Machine-learned estimates follow: all values approximate what the named method would give, and none is a calculation or measurement. Some random noise has been added.

For an interface holding 0.65 ML of C between Ni(111) and LaInO$_{3}$(100) (orthorhombic perovskite type) (remark: not checked against measurements), we find the ML-estimated r2SCAN relaxed film-substrate work of separation to be 0.63 J/m^2.
If ML-estimated r2SCAN is used for Yb$_{3}$Si$_{5}$ on SiGe(001) with a single N atom replacing Si at the interface (remark: an idealized interface), the resulting interface segregation energy (lowest-energy interface site minus semiconductor bulk site) is about -3.33 eV.
The relaxed work of separation for the interface between Ni(001) and PtCoO$_{2}$(01$\bar{1}$2) (delafossite type) containing 1.4e15 atoms/cm² of C (remark: this method has passed no lab check, and failed one on pairs that react), according to ML-estimated r2SCAN+rVV10, is 1.34 J/m^2.
The value we adopt for the ML-estimated r2SCAN+rVV10 work of separation of Tl(0001) bonded to ZrC(001) (rock salt type) with Cl at a coverage of 1.33 ML in between (remark: this method has passed no lab check, and failed one on pairs that react) is 0.7 J/m^2.
System: substitutional silicon on the oxygen site adjacent to substitutional molybdenum on the hafnium site in o-hafnium oxide (#29); functional: ML-estimated HSE06; Eb (neutral pair from neutral constituents, energy released on pairing): about 1.4 eV.
The entry for the Be$_{In}$-O$_{i}$ complex in CuAu-I ordered In$_{0.5}$Ga$_{0.5}$As (#115, chemically ordered alloy) records the ML-estimated HSE06 binding energy (positive if they attract) (between neutral defects) as 0.78 eV.
For Ru(0001) on Ti-terminated PbTiO$_{3}$(100) (tetragonal perovskite type) with Cr at 0.15 monolayer coverage where the two meet (remark: not checked against measurements), the relaxed separation work (lower of the values for leaving the impurity on the film or on the substrate) at the ML-estimated r2SCAN level of theory is 1.4 J/m^2.
Going by ML-estimated r2SCAN, the relaxed separation work for W(110) on TaN(110) (rock salt structure) with a sheet density of 2.4e14 H atoms per cm² where the two meet (remark: not checked against measurements) should be 3.7 J/m^2.
Method: ML-estimated r2SCAN; property: interface segregation energy; structure: As on a host lattice site at the Si(001) face beneath a layer of NbRh$_{3}$ (remark: an idealized interface); value: about -0.8 eV.
Note on a pair made of an Ag interstitial defect and a vacancy on the W sublattice in 2H-S<sub>2</sub>W (P6<sub>3</sub>/mmc, no. 194): binding energy (positive if they attract) (between neutral defects) with ML-estimated HSE06 is 2.3 eV.
Next is the Cu interstitial placed at the Hf$_{5}$Si$_{3}$-on-SiGe(110) interface (remark: an idealized interface), where ML-estimated r2SCAN puts the segregation energy (minimum dopant energy over interface sites minus its energy within the semiconductor) at -1.3 eV.
This section concerns the (Sb_{Mo} + Zr_{i}) complex in 2H-MoS2, whose binding energy (positive if they attract) (between neutral defects) in ML-estimated HSE06 is 1.9 eV.
ML-estimated r2SCAN | WSi$_{2}$ on Ge(110) with B substituting for Ge at the interface (remark: an idealized interface) | minimum segregation energy (interface minus semiconductor interior, at the most favourable site) | -0.4 eV
With the ML-estimated HSE06 functional, the pairing energy (neutral defects, energy released on pairing) for the V_N–H_O complex in sinoite (Si₂N₂O) works out to 0.84 eV.
The table lists the ML-estimated HSE06 neutral-state binding energy for a pair of adjacent defects in 1L-MoS$_{2}$ comprising Mn occupying one Mo site and the S monovacancy as 2.4 eV.
System: Pb(111) deposited over 5.9e14 S atoms per square centimetre on Si-terminated RuSi(111) (caesium chloride type) (remark: not checked against measurements); functional: ML-estimated r2SCAN; interfacial work of separation (both surfaces relaxed, impurity retained by the one that binds it more strongly): about 0.43 J/m^2.
For the incremental binding energy (separate cluster and interstitial minus the combined complex, all neutral) for F at an interstitial site trapped by the As4V cluster in diamond-cubic germanium (Fd-3m), the ML-estimated HSE06 value is about 0.73 eV.
